Ca<sub>3</sub>Y<sub>4</sub>O<sub>9</sub> (P6<sub>3</sub>22) / ML-r2SCAN / electronic permittivity by r2SCAN: 3.73
Ba<sub>3</sub>TeO<sub>6</sub> (R-3) / ML-r2SCANh / electronic permittivity: 3.42
Sb12As3RuO36 (Cm) / ML-HSE06 / electronic permittivity: 4.05
Pd<sub>2</sub>P<sub>2</sub>O<sub>7</sub> (C2/c) / ML-r2SCAN / electronic permittivity: 4.16
GeRuSiO<sub>6</sub> (P2<sub>1</sub>) / ML-HSE06 / electronic permittivity: 5.30
Mg3Zn7Hg11Se9S12 (Pm-3m) / ML-HSE06 / electronic permittivity: 6.75
Tl<sub>2</sub>Te<sub>2</sub>O<sub>7</sub> (Imma) / ML-r2SCAN / electronic permittivity by r2SCAN: 5.74
AlVO3 (P21/m) / ML-HSE06 / electronic permittivity: 3.59
HfZrPt<sub>2</sub>Ru<sub>2</sub>Si<sub>2</sub> (P-4m2) / ML-r2SCAN / electronic permittivity by r2SCAN: 22.2
BaTi(BO3)2 (R-3) / ML-r2SCAN0 / electronic permittivity: 3.36
LiHf<sub>2</sub>VF<sub>11</sub> (C2/m) / ML-HSE06 / electronic permittivity: 2.17
NaTl4Cl5 (C2/m) / ML-r2SCAN+rVV10 and HSE06 / electronic permittivity: 3.94